Machine-learning estimates, not calculations

| formula | functional | remark | result |
|---|---|---|---|
| orthorhombic Pd3S(001) deposited on tetragonal KInTe2(110) | ML-r²SCAN+rVV10 | this method failed a lab check: work of separation | ideal work of separation (W_sep) 1.46 J/m^2 |
| interface between Sc(0001) and LiTaO3(11−20) | ML-r²SCAN+rVV10 | this method failed a lab check: a work of adhesion's change between two substrates | separation work 2.61 J/m^2 |
| tetragonal TaRu(110) deposited on α-Co2Si(100) | ML-r²SCAN+rVV10 | - | ideal work of separation (W_sep) 5.21 J/m^2 |
| interface between Ca(001) and TiSi(210) | ML-r²SCAN+rVV10 | this method has passed no lab check, and failed one on pairs that react | separation work 1.78 J/m^2 |
| I4/mcm CuAl2(110) on P42/mnm TaO2(100) | ML-r²SCAN+rVV10 | - | ideal work of separation (W_sep) 1.66 J/m^2 |
| tetragonal Mo2B(001) deposited on monoclinic Sr2Ru3O10(10-1) | ML-r²SCAN+rVV10 | - | ideal work of separation (W_sep) 5.38 J/m^2 |
| monoclinic Pd5B2(100) deposited on body-centered cubic Nb(100) | ML-r²SCAN+rVV10 | - | ideal work of separation (W_sep) 4.14 J/m^2 |
| Im-3m Ta(110) on P41212 Ti5Si4(101) | ML-r²SCAN+rVV10 | - | ideal work of separation (W_sep) 4.22 J/m^2 |
| orthorhombic LaInO3(001) deposited on β-SiB3(010) | ML-r²SCAN+rVV10 | - | ideal work of separation (W_sep) 2.15 J/m^2 |
| scheelite HfGeO4(001) deposited on cubic GaAs(100) | ML-r²SCAN+rVV10 | - | ideal work of separation (W_sep) 0.71 J/m^2 |
| cubic LuPd(110) deposited on tetragonal NbP(001) | ML-r²SCAN+rVV10 | - | ideal work of separation (W_sep) 3.47 J/m^2 |
| tetragonal V3B2(100) deposited on orthorhombic perovskite NdRhO3(011) | ML-r²SCAN+rVV10 | this method failed a lab check: work of separation | ideal work of separation (W_sep) 4.91 J/m^2 |
| tetragonal Ta2Si(112) deposited on hexagonal CdSe(0001)B | ML-r²SCAN+rVV10 | this method failed a lab check: work of separation | ideal work of separation (W_sep) 1.76 J/m^2 |
| orthorhombic PtSi(101) deposited on AlB2-type ThNi2(10-10) | ML-r²SCAN+rVV10 | - | ideal work of separation (W_sep) 4.41 J/m^2 |
| Pm-3m ZrRh3(111) on Pm-3n V3Ge(100) | ML-r²SCAN+rVV10 | - | ideal work of separation (W_sep) 4.51 J/m^2 |
| TiO2(100) [P42/mnm] deposited on tetragonal YPO4(100) | ML-r²SCAN+rVV10 | - | ideal work of separation (W_sep) 0.57 J/m^2 |
| P-3m1 Sc2C(0001) on I41/a BaWO4(101) | ML-r²SCAN+rVV10 | this method failed a lab check: work of separation | ideal work of separation (W_sep) 1.17 J/m^2 |
| face-centered cubic Au(100) deposited on tetragonal LaCuOSe(102) | ML-r²SCAN+rVV10 | this method failed a lab check: work of separation | ideal work of separation (W_sep) 1.13 J/m^2 |
| tetragonal La2O2Te(101) deposited on rhombohedral CuInO2(01-12) | ML-r²SCAN+rVV10 | - | ideal work of separation (W_sep) 0.77 J/m^2 |
| Fm-3m Ag(111) on Pmc21 ScAlN2(100) [wurtzite (11-20)] | ML-r²SCAN+rVV10 | this method failed a lab check: work of separation | ideal work of separation (W_sep) 1.21 J/m^2 |
| C11b TaNi2(001) deposited on bct In(101) | ML-r²SCAN+rVV10 | - | ideal work of separation (W_sep) 3.22 J/m^2 |
| rock-salt NbN(100) deposited on cubic CdTe(110) | ML-r²SCAN+rVV10 | this method failed a lab check: work of separation | ideal work of separation (W_sep) 0.74 J/m^2 |
| Pm-3m Sc3InN(110) on P-3m1 Ag2F(10-10) | ML-r²SCAN+rVV10 | - | ideal work of separation (W_sep) 3.52 J/m^2 |
| hexagonal NbB2(0001) deposited on hexagonal SrPd5(10-10) | ML-r²SCAN+rVV10 | - | ideal work of separation (W_sep) 4.8 J/m^2 |